Surrogate-model predictions

ML-predicted r2SCAN run on ZnO (space group P63mc), As migration by the interstitial mechanism, wurtzite, charge +5 finished: migration barrier = 2.04 eV
ML-estimated HSE06 run on rock-salt MgO (space group Fm-3m, cubic), migration of the As_O–V_O pair, q = +3 finished: migration barrier = 2.57 eV
estimated r2SCAN run on InP (space group F-43m), N migration by the interstitial mechanism, zinc-blende, charge -1 finished: migration barrier = 1.6 eV
estimated r2SCAN run on diamond-cubic Si (space group Fd-3m, cubic), Snᵢ migration, q = +1 finished: migration barrier = 1.1 eV
ML-HSE06 run on Al2O3 (space group C2/m), Li migration by the vacancy mechanism, θ-phase, on Al's site, paired with a vacancy of Al, charge -5 finished: migration barrier = 2.27 eV
surrogate r2SCAN run on 4H-CSi (space group P6₃mc, hexagonal), Coᵢ migration, q = 0 finished: migration barrier = 1.45 eV
ML-r2SCAN run on ZnS (space group F-43m), Nb migration by the interstitial mechanism, zinc-blende, charge +3 finished: migration barrier = 1.35 eV
surrogate HSE06 run on zinc-blende AlAs (space group F-43m, cubic), migration of the F_As–V_As pair, q = +1 finished: migration barrier = 2.6 eV
estimated r2SCAN run on bcc Mo (space group Im-3m, cubic), migration of the B_Mo–V_Mo pair finished: migration barrier = 1.4 eV
ML-predicted r2SCAN run on zinc-blende CdTe (space group F-43m, cubic), Laᵢ migration, q = +1 finished: migration barrier = 1.1 eV
surrogate r2SCAN run on monoclinic HfO₂ (space group P2₁/c, monoclinic), interstitial vanadium diffusion, q = 0 finished: migration barrier = 2.62 eV
ML-estimated r2SCAN run on zinc-blende SeZn (space group F-43m, cubic), Biᵢ migration, q = +1 finished: migration barrier = 0.9 eV
estimated r2SCAN run on rhombohedral LiO₃Ta (space group R3c, rhombohedral), migration of the Br_O–V_O pair, q = +1 finished: migration barrier = 3.32 eV
ML-estimated HSE06 run on zinc-blende AsB (space group F-43m, cubic), Zrᵢ migration, q = +1 finished: migration barrier = 3.05 eV
estimated HSE06 run on rhombohedral FOY (space group R-3m, rhombohedral), migration of the Lu_Y–V_Y pair, q = -3 finished: migration barrier = 3.13 eV
ML-HSE06 run on BeO (space group P63mc), Ti migration by the vacancy mechanism, wurtzite, on Be's site, paired with a vacancy of Be, charge -2 finished: migration barrier = 2.26 eV
estimated r2SCAN run on SiO2 (space group P3221), F migration by the vacancy mechanism, α-quartz, on O's site, paired with a vacancy of O, charge +3 finished: migration barrier = 3.31 eV
surrogate r2SCAN run on bixbyite O₃Y₂ (space group Ia-3, cubic), Bᵢ migration, q = +3 finished: migration barrier = 2.05 eV
ML-estimated r2SCAN run on rutile O₂Ti (space group P4₂/mnm, tetragonal), migration of the Ag_Ti–V_Ti pair, q = -6 finished: migration barrier = 1.79 eV
surrogate r2SCAN run on zircon-type O₄SiZr (space group I4₁/amd, tetragonal), Nᵢ migration, q = +1 finished: migration barrier = 1.76 eV
ML-estimated r2SCAN run on ZrO2 (space group P42/nmc), vanadium migration by the interstitial mechanism, tetragonal, charge +5 finished: migration barrier = 2.36 eV
ML-predicted r2SCAN run on HfZrO4 (space group Pc), N migration by the interstitial mechanism, ordered ferroelectric, charge -1 finished: migration barrier = 0.91 eV
ML-predicted r2SCAN run on zinc-blende TeZn (space group F-43m, cubic), migration of the Sc_Zn–V_Zn pair, q = -1 finished: migration barrier = 1.34 eV
surrogate r2SCAN run on WC-type NTa (space group P-6m2, hexagonal), migration of the In_N–V_N pair finished: migration barrier = 5.31 eV